Surrogate-model predictions

- Y (0001) bonded to AlF3 (01−12) (rhombohedral trifluoride type): ML-estimated r2SCAN+rVV10 (remark: this method failed a lab check: a work of adhesion's change between two substrates) work of separation W_sep 1.21 J/m2
- Cu3Au (111) bonded to O-terminated PdCoO2 (0001) (delafossite type): ML-estimated r2SCAN+rVV10 (remark: this method has passed no lab check, and failed one on pairs that react) work of separation W_sep 2.51 J/m2
- Fd-3m LaPt2(110) on Im-3m Nb(110): ML-estimated r2SCAN+rVV10 work of separation W_sep 3.61 J/m2
- Co (111) [Fm-3m] on top of Pd (111) [Fm-3m]: ML-estimated r2SCAN+rVV10 work of separation W_sep 3.93 J/m2
- CoGe2 (110) [Cmce] on top of CoSi (111) [P2_13]: ML-estimated r2SCAN+rVV10 work of separation W_sep 3.53 J/m2
- Cs2O (10-14) [R-3m] on top of RbLaS2 (10-11) [R-3m]: ML-estimated r2SCAN+rVV10 work of separation W_sep 0.45 J/m2
- Ag (111) [Fm-3m] on top of Fe3O4 (110) [Fd-3m]: ML-estimated r2SCAN+rVV10 work of separation W_sep 1.23 J/m2
- BaSiF6 (10-10) [R-3m] on top of ZrO2 (001) [P4_2/nmc]: ML-estimated r2SCAN+rVV10 work of separation W_sep 0.47 J/m2
- Cmcm NaAlF4(010) on Pa-3 MgSe2(110): ML-estimated r2SCAN+rVV10 work of separation W_sep 0.22 J/m2
- LaNi2 (111) [Fd-3m] on top of TmNiSb (100) [F-43m]: ML-estimated r2SCAN+rVV10 (remark: this method failed a lab check: work of separation) work of separation W_sep 2.27 J/m2
- ZrIr3 (110) [Pm-3m] on top of BAs (110) [F-43m]: ML-estimated r2SCAN+rVV10 (remark: this method failed a lab check: work of separation) work of separation W_sep 4.06 J/m2
- LiZn (100) [Fd-3m] on top of Cr3Si (110) [Pm-3n]: ML-estimated r2SCAN+rVV10 work of separation W_sep 3.27 J/m2
- WP2 (010) [Cmc2_1] on top of AlSb (100) [F-43m]: ML-estimated r2SCAN+rVV10 (remark: this method failed a lab check: work of separation) work of separation W_sep 1.3 J/m2
- LaCu2 (10-11) [P6/mmm] on top of YRh2 (100) [Fd-3m]: ML-estimated r2SCAN+rVV10 work of separation W_sep 2.96 J/m2
- PtSn2 (111) [Fm-3m] on top of W2C (010) [Pbcn]: ML-estimated r2SCAN+rVV10 work of separation W_sep 2.59 J/m2
- Mg (0001) [P6_3/mmc] on top of BaO2 (001) [I4/mmm]: ML-estimated r2SCAN+rVV10 (remark: this method failed a lab check: work of separation) work of separation W_sep 5.26 J/m2
- LuRh2 (111) [Fd-3m] on top of Mg2Ge (111) [Fm-3m]: ML-estimated r2SCAN+rVV10 (remark: this method failed a lab check: work of separation) work of separation W_sep 2.34 J/m2
- TaN (10-10) [P-62m] on top of Zr5Te4 (110) [I4/m]: ML-estimated r2SCAN+rVV10 work of separation W_sep 2.19 J/m2
- Er2O2Se (0001) [P-3m1] on top of WS2 (0001) [P6_3/mmc]: ML-estimated r2SCAN+rVV10 work of separation W_sep 0.38 J/m2
- RuAl (111) [Pm-3m] on top of Dy (10-10) [P6_3/mmc]: ML-estimated r2SCAN+rVV10 work of separation W_sep 4.13 J/m2
- P63mc ZnO(10-10) on Fd-3m C(111): ML-estimated r2SCAN+rVV10 work of separation W_sep 3.01 J/m2
- P63/mmc NiAs(10-11) on P-3m1 PtS2(0001): ML-estimated r2SCAN+rVV10 (remark: this method failed a lab check: work of separation) work of separation W_sep 1.04 J/m2
- YNi2 (110) [Fd-3m] on top of Cu3Au (110) [Pm-3m]: ML-estimated r2SCAN+rVV10 work of separation W_sep 3.76 J/m2
- Ni2B (110) [I4/mcm] on top of ScNi2 (111) [Fd-3m]: ML-estimated r2SCAN+rVV10 work of separation W_sep 4.3 J/m2
- Sr2PdO3 (001) [Immm] on top of SnSe2 (0001) [P-3m1]: ML-estimated r2SCAN+rVV10 work of separation W_sep 0.53 J/m2
- NiGe (011) [Pnma] on top of GeO2 (101) [P4_2/mnm]: ML-estimated r2SCAN+rVV10 (remark: this method failed a lab check: work of separation) work of separation W_sep 1.08 J/m2
- MoP (10-10) [P-6m2] on top of BaS (100) [Fm-3m]: ML-estimated r2SCAN+rVV10 (remark: this method failed a lab check: work of separation) work of separation W_sep 0.68 J/m2
- HfTe2 (0001) [P-3m1] on top of SrF2 (110) [Fm-3m]: ML-estimated r2SCAN+rVV10 (remark: this method failed a lab check: work of separation) work of separation W_sep 0.25 J/m2
- SrPd2 (110) [Fd-3m] on top of NdPt2 (110) [Fd-3m]: ML-estimated r2SCAN+rVV10 work of separation W_sep 3.25 J/m2
- Fd-3m PrMg2(111) on Fm-3m Co2MnSn(110): ML-estimated r2SCAN+rVV10 work of separation W_sep 2.63 J/m2
- P63/mcm Sc5Si3(0001) on R-3m NaHoS2(0001): ML-estimated r2SCAN+rVV10 (remark: this method failed a lab check: work of separation) work of separation W_sep 1.58 J/m2
- Ce(111) on ZrO2(−111) (baddeleyite structure): ML-estimated r2SCAN+rVV10 (remark: this method failed a lab check: a work of adhesion's change between two substrates) work of separation W_sep 1.8 J/m2